Neural-network predictions for real and hypothetical materials (not simulated directly)

[ML-r2SCAN+rVV10] amorphous Ge82H11Si7 oxynitride with 33% N (remark: a learned potential made the glass): dens. = 4.12 g/cm3
[ML-r2SCAN+rVV10] non-crystalline Sn–Ge–As–Te (11 at.% Sn, 20 at.% Ge, 13 at.% As and 56 at.% Te) (remark: a learned potential made the glass): dens. = 5.56 g/cm3
[ML-r2SCAN+rVV10] non-crystalline Y-Sr-O-N (cation ratio Y:Sr = 83:17, N/(N+O) = 0.22) (remark: a learned potential made the glass): dens. = 4.91 g/cm3
[ML-r²SCAN] a-Ni–Co–Ta (50 at.% Ni, 36 at.% Co and 14 at.% Ta) (remark: a learned potential made the glass): dens. = 10.81 g/cm3
[ML-r2SCAN+rVV10] non-crystalline HfZrLuTiOx (Hf:Zr:Lu:Ti = 59:28:10:3) (remark: a learned potential made the glass): dens. = 8.21 g/cm3
[ML-r2SCAN+rVV10] amorphous Si64Cu20Ba16 oxide (remark: a learned potential made the glass): dens. = 3.33 g/cm3
[ML-r2SCAN+rVV10] non-crystalline Ge–Te–Se (9 at.% Ge, 51 at.% Te and 40 at.% Se) (remark: a learned potential made the glass): dens. = 5.10 g/cm3
[ML-r2SCAN+rVV10] non-crystalline SiNaZnOx (Si:Na:Zn = 67:25:8) (remark: a learned potential made the glass): dens. = 2.48 g/cm3
[ML-r2SCAN+rVV10] non-crystalline phosphorus silicon oxide (Si/(P+Si) = 0.22) (remark: a learned potential made the glass): dens. = 2.49 g/cm3
[ML-r2SCAN+rVV10] non-crystalline KBYAlOx (K:B:Y:Al = 32:27:21:20) (remark: a learned potential made the glass): dens. = 3.09 g/cm3
[ML-r2SCAN+rVV10] non-crystalline SiCaZnOx (Si:Ca:Zn = 66:25:9) (remark: a learned potential made the glass): dens. = 2.73 g/cm3
[ML-r2SCAN+rVV10] non-crystalline Al-La-Si-Y-O-N (cation ratio Al:La:Si:Y = 61:23:12:4, N/(N+O) = 0.46) (remark: a learned potential made the glass): dens. = 4.19 g/cm3
[ML-r2SCAN+rVV10] amorphous Sb17Te56Se27 (remark: a learned potential made the glass): dens. = 5.55 g/cm3
[ML-r²SCAN] a-Zr–Hf–Co (71 at.% Zr, 21 at.% Hf and 8 at.% Co) (remark: a learned potential made the glass): dens. = 8.15 g/cm3
[ML-r2SCAN+rVV10] non-crystalline Ge–Sb–Te (11 at.% Ge, 44 at.% Sb and 45 at.% Te) (remark: a learned potential made the glass): dens. = 5.87 g/cm3
[ML-r2SCAN+rVV10] non-crystalline Si-Al-Y-La-O-N (cation ratio Si:Al:Y:La = 46:28:14:12, N/(N+O) = 0.39) (remark: a learned potential made the glass): dens. = 3.83 g/cm3